Estimated by a model fitted to DFT

Within ML-HSE06, Sb in place of one Ga atom next to a Ga interstitial in wurtzite GaN in P63mc is found to have an energy lowering upon pairing, Sb_Ga(+2) + Ga_i(+3) → Sb_Ga–Ga_i(+5) of -2.63 eV.
Within surrogate HSE06, S replacing an O atom paired with a Sn_Hf substitution in polar orthorhombic HfO2 is found to have a complex binding energy, S_O(+4) + Sn_Hf(0) → S_O–Sn_Hf(+4) of 0.59 eV.
Within ML-predicted HSE06, Cd on Si's site next to interstitial C in 4H-SiC is found to have a binding energy (positive if they attract) (Cd_Si(0) + C_i(+2) → Cd_Si–C_i(+2)) of 2.07 eV.
Within ML-HSE06, La at a site normally held by Zr and Zr substituting for O on neighbouring sites in HfZrO4 in Pc (an ordered alloy) is found to have a binding energy of the pair in charge state -4 of 0.17 eV.
A nearest-neighbor pair of an O_Si substitution and carbon on the silicon site in diamond cubic Si in Fd-3m was studied in ML-predicted HSE06, where its binding energy with the Fermi level at the conduction band's bottom equals 1.24 eV.
The Be_i-C_i complex in α-Al2O3 was studied in ML-predicted HSE06, where its binding energy of the pair in charge state +4 equals -0.91 eV.
A complex of P at a site normally held by O and C at a site normally held by O at nearest-neighbour separation in α-quartz SiO2 was studied in surrogate HSE06, where its defect-pair binding energy for C_O(0) + P_O(0) → C_O–P_O(0) equals 3.02 eV.